{"compound": "La5Ti3CuWO18", "space_group": "C2/m", "system": "(001) surface, from the bulk band edges", "method": "ML-HSE06 hybrid DFT", "ionization energy [eV]": 7.1}